Machine-learning estimates for materials that may not exist (not simulated directly).

amorphous Ni0.81Ta0.12B0.07
functional: ML-DFT (r2SCAN)
remark: a learned potential made the glass; the modulus is about 15% above a fully relaxed glass's
Young's modulus: 134 GPa

amorphous Sn67Si22Ga11 oxide
functional: ML-r2SCAN+rVV10
remark: a learned potential made the glass
Young's modulus: 106 GPa

amorphous Zr0.62Ga0.19Na0.19O1.62
functional: ML-r2SCAN+rVV10
remark: a learned potential made the glass
Young's modulus: 111 GPa

amorphous H0.65Cu0.35 (mass density 1.827 g cm⁻³)
functional: ML-r2SCAN+rVV10
remark: a learned potential made the glass
Young's modulus: 67 GPa

amorphous Hf46Sr29Ba21Si4 oxide
functional: ML-r2SCAN+rVV10
remark: a learned potential made the glass
Young's modulus: 73 GPa

amorphous Si0.71Al0.29O1.86
functional: ML-r2SCAN+rVV10
remark: a learned potential made the glass
Young's modulus: 76 GPa

amorphous Zn63Si26Al11 oxide
functional: ML-r2SCAN+rVV10
remark: a learned potential made the glass
Young's modulus: 87 GPa

amorphous Si-N-C (36 at.% N and 5 at.% C, balance Si, mass density 2.391 g cm⁻³)
functional: ML-r2SCAN+rVV10
remark: a learned potential made the glass
Young's modulus: 154 GPa

amorphous Ni0.53Hf0.36P0.11
functional: ML-DFT (r2SCAN)
remark: a learned potential made the glass; the modulus is about 15% above a fully relaxed glass's
Young's modulus: 124 GPa

amorphous S0.95As0.05
functional: ML-r2SCAN+rVV10
remark: a learned potential made the glass
Young's modulus: 10.6 GPa

amorphous Fe73Co16Zr5B6
functional: ML-DFT (r2SCAN)
remark: a learned potential made the glass; the modulus is about 15% above a fully relaxed glass's
Young's modulus: 145 GPa

amorphous Na0.57Nb0.43O1.36
functional: ML-r2SCAN+rVV10
remark: a learned potential made the glass
Young's modulus: 47.6 GPa

amorphous S0.45As0.26Sb0.22Ge0.07
functional: ML-r2SCAN+rVV10
remark: a learned potential made the glass
Young's modulus: 20.8 GPa

amorphous Si86Y14 oxynitride with 65% N
functional: ML-r2SCAN+rVV10
remark: a learned potential made the glass
Young's modulus: 173 GPa

amorphous Ca69La31 oxide
functional: ML-r2SCAN+rVV10
remark: a learned potential made the glass
Young's modulus: 69 GPa

amorphous Te0.45Ge0.22Sn0.17S0.16
functional: ML-r2SCAN+rVV10
remark: a learned potential made the glass
Young's modulus: 24.6 GPa

amorphous Ta0.53Si0.25Al0.13La0.09O2.16
functional: ML-r2SCAN+rVV10
remark: a learned potential made the glass
Young's modulus: 80 GPa

amorphous Al0.46Fe0.43N0.11
functional: ML-DFT (r2SCAN)
remark: a learned potential made the glass; the modulus is about 15% above a fully relaxed glass's
Young's modulus: 141 GPa

amorphous Ge0.6Ga0.27Hf0.13O1.86
functional: ML-r2SCAN+rVV10
remark: a learned potential made the glass
Young's modulus: 74 GPa

amorphous La0.55Zr0.38Ge0.07O1.72
functional: ML-r2SCAN+rVV10
remark: a learned potential made the glass
Young's modulus: 96 GPa

amorphous In0.5Sr0.5O1.25
functional: ML-r2SCAN+rVV10
remark: a learned potential made the glass
Young's modulus: 69 GPa

amorphous Nb0.6Ti0.4O2.3
functional: ML-r2SCAN+rVV10
remark: a learned potential made the glass
Young's modulus: 85 GPa

amorphous Sb0.68Te0.19S0.13
functional: ML-r2SCAN+rVV10
remark: a learned potential made the glass
Young's modulus: 26.5 GPa

amorphous In0.74Sn0.16Al0.1O1.58
functional: ML-r2SCAN+rVV10
remark: a learned potential made the glass
Young's modulus: 114 GPa

amorphous Si47B37Zr16 oxide
functional: ML-r2SCAN+rVV10
remark: a learned potential made the glass
Young's modulus: 51.7 GPa

amorphous Si87Al13 oxynitride with 77% N
functional: ML-r2SCAN+rVV10
remark: a learned potential made the glass
Young's modulus: 220 GPa

amorphous Lu0.76Y0.24Ox
functional: ML-r2SCAN+rVV10
remark: a learned potential made the glass
Young's modulus: 117 GPa

amorphous Ge0.54B0.24Si0.22O1.88
functional: ML-r2SCAN+rVV10
remark: a learned potential made the glass
Young's modulus: 43.1 GPa

amorphous La0.51Zr0.25Hf0.24O1.75
functional: ML-r2SCAN+rVV10
remark: a learned potential made the glass
Young's modulus: 103 GPa

amorphous Ca0.91Ba0.09Ox
functional: ML-r2SCAN+rVV10
remark: a learned potential made the glass
Young's modulus: 62 GPa

amorphous Se0.75Sb0.18Ge0.07
functional: ML-r2SCAN+rVV10
remark: a learned potential made the glass
Young's modulus: 16.2 GPa

amorphous Se0.46Ge0.33S0.21
functional: ML-r2SCAN+rVV10
remark: a learned potential made the glass
Young's modulus: 15.8 GPa